Estimated by a model fitted to DFT

ML-r²SCAN+rVV10 run on Pm-3m PbTiO3(100) on P4/nmm LaCuOSe(102) finished: work of separation = 1.5 J m⁻²
ML-r²SCAN+rVV10 run on tetragonal Ba2HfS4 (001) covered by orthorhombic K2PtS2 (001) finished: work of separation = 0.4 J m⁻²
ML-r²SCAN+rVV10 run on orthorhombic Ni2Si (100) covered by orthorhombic RuB2 (001) finished: work of separation = 4.7 J m⁻²
ML-r²SCAN+rVV10 run on monoclinic LaNbO4 (010) covered by cubic Nb3Pt (110) (remark: this method failed a lab check: work of separation) finished: work of separation = 1.9 J m⁻²
ML-r²SCAN+rVV10 run on orthorhombic AlGaN2 (110) [wurtzite (10-10)] covered by D8m W5Si3 (100) (remark: this method failed a lab check: work of separation) finished: work of separation = 1.9 J m⁻²
ML-r²SCAN+rVV10 run on face-centered cubic Al (100) covered by delafossite PtCoO2 (01-12) finished: work of separation = 3 J m⁻²
ML-r²SCAN+rVV10 run on Fm-3m Li2Te(110) on Pnnm InS(010) finished: work of separation = 0.7 J m⁻²
ML-r²SCAN+rVV10 run on Pnnm CrB4(100) on P21/c Co2Al9(001) finished: work of separation = 4.7 J m⁻²
ML-r²SCAN+rVV10 run on rhombohedral RbSmO2 (10-11) covered by monoclinic HgCdO2 (11-1) finished: work of separation = 0.9 J m⁻²
ML-r²SCAN+rVV10 run on sillenite-type Bi12GeO20 (110) covered by hexagonal WC (10-10) (remark: this method failed a lab check: work of separation) finished: work of separation = 0.6 J m⁻²
ML-r²SCAN+rVV10 run on face-centered cubic Pt (100) covered by MAX-phase Zr2InN (0001) finished: work of separation = 6.6 J m⁻²
ML-r²SCAN+rVV10 run on Sr (001)–Y2Si2O7 (110) interface (remark: this method failed a lab check: a work of adhesion's change between two substrates) finished: work of separation = 0.8 J m⁻²
ML-r²SCAN+rVV10 run on hexagonal MoC (10-10) covered by cubic CoAl (110) finished: work of separation = 4.6 J m⁻²
ML-r²SCAN+rVV10 run on trigonal MgI2 (01-11) covered by rhombohedral Sb2Te3 (0001) finished: work of separation = 0.2 J m⁻²
ML-r²SCAN+rVV10 run on tetragonal Rb2HgO2 (001) covered by hexagonal SrAs (10-10) finished: work of separation = 0.4 J m⁻²
ML-r²SCAN+rVV10 run on rhombohedral RbNdSe2 (10-14) covered by cubic Laves phase MgCu2 (111) (remark: this method failed a lab check: work of separation) finished: work of separation = 1 J m⁻²